Estimates for ideal, clean interfaces

ML-estimated r2SCAN+rVV10 predicts that P42/mnm IrO2(110) on P4/nmm PrSF(001) (remark: this method failed a lab check: work of separation) has a W_sep of 1.65 J/m².

ML-estimated r2SCAN+rVV10 predicts that cubic Cs2GeF6(110) covered by chalcopyrite AgGaTe2(110) has a W_sep of 0.22 J/m².

ML-estimated r2SCAN+rVV10 predicts that cubic BaO(100) covered by orthorhombic SrRuO3(010) (remark: this method failed a lab check: work of separation) has a W_sep of 3.13 J/m².

ML-estimated r2SCAN+rVV10 gives orthorhombic ZrPtGe(001) covered by orthorhombic LaRh(010) a W_sep of 2.53 J/m².

ML-estimated r2SCAN+rVV10 predicts that SnSe(100) [Pnma] covered by cubic Fe4N(111) (remark: this method failed a lab check: work of separation) has a W_sep of 1.96 J/m².

ML-estimated r2SCAN+rVV10 gives cubic K2Pt(110) covered by cubic CsH(100) a W_sep of 0.33 J/m².

ML-estimated r2SCAN+rVV10 predicts that rhombohedral Sb(0001) covered by hexagonal MoN(11-20) has a W_sep of 1.41 J/m².

ML-estimated r2SCAN+rVV10 gives Ru(0001) on Sr2TiO4(001) (K2NiF4 structure) (remark: this method failed a lab check: a work of adhesion's change between two substrates) a W_sep of 1.01 J/m².

ML-estimated r2SCAN+rVV10 predicts that Pm-3m LaPb3(111) on P4/mbm YB4(100) has a W_sep of 1.65 J/m².

ML-estimated r2SCAN+rVV10 predicts that P42/mnm SnO2(110) on Pm-3m PbTiO3(110) has a W_sep of 1.4 J/m².

ML-estimated r2SCAN+rVV10 gives R-3m PdCoO2(0001) on Fm-3m VN(100) a W_sep of 3.25 J/m².

ML-estimated r2SCAN+rVV10 gives hexagonal CdS(0001)B covered by antifluorite Li2O(111) a W_sep of 0.74 J/m².